Estimates, from a fitted model

For each compound: ML-estimated thermal conductivity [W/(cm K)]; ML-estimated compression modulus [GPa]
LuCoAs: 0.031 124
Ca3In3P5: 0.029 57
RbAg₉Se₅ [R-3c, rhombohedral]: 0.0023 49.1
Ba4GaAgSe6: 0.0065 42.4
PrFe₄Si₁₂: 0.069 149
SmInS₃: 0.011 78
Na₃B₇S₁₂ [P-1, triclinic]: 0.034 21.3
Ga₀.₉₉I₀.₀₁N: 0.9 201